These calculated values have been blurred a little, so none is exact

crystal  space group  case  theory  remark  result
2H-WS2  P63/mmc  C on S's site next to O on S's site  approximate HSE06 hybrid DFT  C_S–O_S(0) has its parts in two layers  binding energy (positive if they attract) (between neutral defects) -0.3 eV
beta-Ga2O3  -  Fe atom occupying a Ga lattice site complexed with a Be atom occupying a Ga lattice site  approximate HSE06 hybrid DFT  -  binding energy (positive if they attract) (Fermi level at the conduction band's bottom) -0.44 eV
α-quartz SiO2  P3221  Zr on Si's site next to interstitial H  approximate HSE06 hybrid DFT  -  binding energy (positive if they attract) (between neutral defects) 0.29 eV
β-N4Si3  -  Ge atom occupying a Si lattice site complexed with a C atom occupying a Si lattice site  approximate HSE06 hybrid DFT  -  binding energy (positive if they attract) (C_Si(0) + Ge_Si(0) → C_Si–Ge_Si(0)) 0.22 eV
2H-MoS2  -  Nb atom occupying a Mo lattice site complexed with a F atom occupying a S lattice site  approximate HSE06 hybrid DFT  -  binding energy (positive if they attract) (F_S(0) + Nb_Mo(-1) → F_S–Nb_Mo(-1)) 0.64 eV
polar orthorhombic HfO2  Pca2_1, #29  Hf vacancy defect complexed with a F atom occupying an O lattice site  approximate HSE06 hybrid DFT  F_O–v_Hf(+1) can rearrange into a lower defect; the host may rearrange around F_O–v_Hf(+1); F_O–v_Hf can rearrange into a lower defect; v_Hf(0) can rearrange into a lower defect; the host may rearrange around v_Hf(0); v_Hf can rearrange into a lower defect  binding energy (positive if they attract) (F_O(+1) + v_Hf(0) → F_O–v_Hf(+1)) 0.22 eV
baddeleyite (O2Zr)  -  Ti atom occupying a Zr lattice site complexed with a Sc atom occupying a Zr lattice site  approximate HSE06 hybrid DFT  -  binding energy (positive if they attract) (Sc_Zr(0) + Ti_Zr(0) → Sc_Zr–Ti_Zr(0)) 0.12 eV
Si  -  interstitial C complexed with substitutional N  approximate HSE06 hybrid DFT  -  binding energy (positive if they attract) (Fermi level at the conduction band's bottom) 2.96 eV
corundum (Al2O3)  -  O vacancy defect complexed with a C atom occupying an O lattice site  approximate HSE06 hybrid DFT  -  binding energy (positive if they attract) (C_O(-1) + v_O(+1) → C_O–v_O(0)) 1.72 eV
HfZrO4  Pc  W on Hf's site next to a vacancy of O, an ordered alloy  approximate HSE06 hybrid DFT  some electrons of W_Hf–v_O(-3) may be the host's own; some electrons of W_Hf(-3) may be the host's own  binding energy (positive if they attract) (W_Hf(-3) + v_O(0) → W_Hf–v_O(-3)) 1.85 eV
cubic Sc2O3  Ia-3  Al on Sc's site next to a vacancy of O  approximate HSE06 hybrid DFT  -  binding energy (positive if they attract) (between neutral defects) 0.29 eV
rutile SnO2  P42/mnm  Ta on Sn's site next to interstitial H  approximate HSE06 hybrid DFT  -  binding energy (positive if they attract) (between neutral defects) -0.05 eV
zinc-blende Si0.5Ge0.5  -  interstitial O complexed with interstitial H, an ordered alloy  approximate HSE06 hybrid DFT  -  binding energy (positive if they attract) (H_i(-1) + O_i(0) → H_i–O_i(-1)) 0.27 eV
GaN  -  S atom occupying a N lattice site complexed with a Be atom occupying a Ga lattice site  approximate HSE06 hybrid DFT  -  binding energy (positive if they attract) (Fermi level at the conduction band's bottom) 0.79 eV
4H-CSi  -  interstitial F complexed with an Al atom occupying a Si lattice site  approximate HSE06 hybrid DFT  -  binding energy (positive if they attract) (between neutral defects) 3.16 eV
hexagonal BN  -  interstitial H complexed with interstitial H  approximate HSE06 hybrid DFT  -  binding energy (positive if they attract) (H_i(-1) + H_i(-1) → H_i–H_i(-2)) -1.05 eV
GaP  -  Si atom occupying a Ga lattice site complexed with a Mg atom occupying a Ga lattice site  approximate HSE06 hybrid DFT  -  binding energy (positive if they attract) (between neutral defects) 2.27 eV
α-quartz GeO2  P3_121, #152  Y atom occupying a Ge lattice site complexed with a F atom occupying an O lattice site  approximate HSE06 hybrid DFT  the host may rearrange around F_O–Y_Ge(+2); Y_Ge can rearrange into a lower defect; the host may rearrange around Y_Ge(+2); a lower state of Y_Ge(+2) may be missing  binding energy (positive if they attract) (Fermi level at the host's own trapped hole's level) 0.54 eV
MgO  -  interstitial H complexed with a Li atom occupying a Mg lattice site  approximate HSE06 hybrid DFT  -  binding energy (positive if they attract) (Li_Mg(-1) + H_i(-1) → Li_Mg–H_i(-2)) -0.68 eV
bixbyite In2O3  -  Mo atom occupying an In lattice site complexed with a Hf atom occupying an In lattice site  approximate HSE06 hybrid DFT  -  binding energy (positive if they attract) (Fermi level at the conduction band's bottom) -0.28 eV
TeZn  -  N atom occupying a Te lattice site complexed with an Al atom occupying a Zn lattice site  approximate HSE06 hybrid DFT  -  binding energy (positive if they attract) (Al_Zn(+1) + N_Te(-1) → Al_Zn–N_Te(0)) 0.95 eV
InGaZnO4  P2/m  vacancy of Zn next to a vacancy of Zn, an ordered alloy  approximate HSE06 hybrid DFT  v_Zn–v_Zn can rearrange into a lower defect  binding energy (positive if they attract) (v_Zn(-2) + v_Zn(-1) → v_Zn–v_Zn(-3)) -0.08 eV
OZn  -  Zn vacancy defect complexed with an Ag atom occupying a Zn lattice site  approximate HSE06 hybrid DFT  -  binding energy (positive if they attract) (Ag_Zn(0) + v_Zn(-2) → Ag_Zn–v_Zn(-2)) 0.63 eV
AlN  -  Al vacancy defect complexed with a B atom occupying an Al lattice site  approximate HSE06 hybrid DFT  B_Al–v_Al can rearrange into a lower defect; v_Al can rearrange into a lower defect  binding energy (positive if they attract) (B_Al(0) + v_Al(-1) → B_Al–v_Al(-1)) 0.59 eV